LiCSO3F3 in P21/c | ML-r2SCAN | vibrational contribution to the free energy at 200 K 81.3 meV/atom
Sr7CaSn8S3O21 in C2 | ML-r2SCAN | vibrational contribution to the free energy at 200 K 40.8 meV/atom
MnMo2O7 in P-4m2 | ML-r2SCAN | vibrational contribution to the free energy at 200 K 57.6 meV/atom
CaFeGe(PO4)3 in R3c | ML-r2SCAN+U | vibrational contribution to the free energy at 200 K 84.2 meV/atom
RbHgF3 in Pm-3m | ML-r2SCAN | vibrational contribution to the free energy at 200 K -11.2 meV/atom
tetragonal strontium scandium aluminum fluoride Sr2Sc3AlF16 in I-42m | ML-r2SCAN | vibrational contribution to the free energy at 200 K 40.5 meV/atom
Tm2MnTe4 in R-3m | ML-r2SCAN+rVV10 | vibrational contribution to the free energy at 200 K -19.2 meV/atom
triclinic CdAl9Lu3Li2SiO22 in P1 | ML-r2SCAN | vibrational contribution to the free energy at 200 K 75.9 meV/atom
orthorhombic ZrYNa2RbO5 in Pmmn | ML-r2SCAN | vibrational contribution to the free energy at 200 K 38.8 meV/atom
tetragonal K-Ga compound KGa in I41/acd | ML-r2SCAN | vibrational contribution to the free energy at 200 K -20.2 meV/atom
monoclinic gallium copper fluoride GaCu2F6 in C2/m | ML-r2SCAN | vibrational contribution to the free energy at 200 K 30.1 meV/atom
cubic Th-Rh-Sn compound ThRhSn in F-43m | ML-r2SCAN | vibrational contribution to the free energy at 200 K -13.1 meV/atom
BaCaPtO4 in Imma | ML-r2SCAN | vibrational contribution to the free energy at 200 K 44.2 meV/atom
tetragonal AcAsO4 in I41/amd | ML-r2SCAN | vibrational contribution to the free energy at 200 K 52.4 meV/atom
kaliochalcite (Cu2KH3S2O10) | ML-r2SCAN+U | vibrational contribution to the free energy at 200 K 111.7 meV/atom
monoclinic RuBaSO6 in P21 | ML-r2SCAN | vibrational contribution to the free energy at 200 K 66.8 meV/atom
Er3RhBe3Te2 in P-62m | ML-r2SCAN | vibrational contribution to the free energy at 200 K 14.4 meV/atom
tetragonal lanthanum arsenate in I41/amd | ML-r2SCAN | vibrational contribution to the free energy at 200 K 55.8 meV/atom
orthorhombic cesium rubidium indium antimonide CsRbInSb2 in Pnma | ML-r2SCAN+rVV10 | vibrational contribution to the free energy at 200 K -35.7 meV/atom
trigonal Mg-Ru compound Mg2Ru in P-3m1 | ML-r2SCAN | vibrational contribution to the free energy at 200 K 22.2 meV/atom
rhombohedral Mn-Pt-Ga compound MnPtGa4 in R-3m | ML-r2SCAN | vibrational contribution to the free energy at 200 K -0.7 meV/atom
monoclinic lithium manganese niobium oxide Li3Mn2NbO6 in C2/m | ML-r2SCAN+U | vibrational contribution to the free energy at 200 K 51.2 meV/atom
cubic Sn3Al3Na4O12I in P-43n | ML-r2SCAN | vibrational contribution to the free energy at 200 K 53.4 meV/atom
orthorhombic CsH3FPO4 in Pbca | ML-r2SCAN | vibrational contribution to the free energy at 200 K 123.5 meV/atom
tetragonal NpP4S12 in I41/a | ML-r2SCAN | vibrational contribution to the free energy at 200 K 29.5 meV/atom
monoclinic W2MoCo2Al2O12 in C2/m | ML-r2SCAN+U | vibrational contribution to the free energy at 200 K 67.6 meV/atom
Cr4Cu4Sn3IrO24 in P42nm | ML-r2SCAN | vibrational contribution to the free energy at 200 K 63.2 meV/atom
tetragonal B2NP in P-4m2 | ML-r2SCAN | vibrational contribution to the free energy at 200 K 120.9 meV/atom
orthorhombic strontium selenide Sr2Se3 in Cmc21 | ML-r2SCAN+rVV10 | vibrational contribution to the free energy at 200 K -13.6 meV/atom
orthorhombic niobium aluminum carbide Nb3AlC in Cmcm | ML-r2SCAN | vibrational contribution to the free energy at 200 K 42.4 meV/atom
LaOF in R-3 | ML-r2SCAN | vibrational contribution to the free energy at 200 K 30.8 meV/atom
orthorhombic manganese dioxide in Pnma | ML-r2SCAN+U | vibrational contribution to the free energy at 200 K 79.9 meV/atom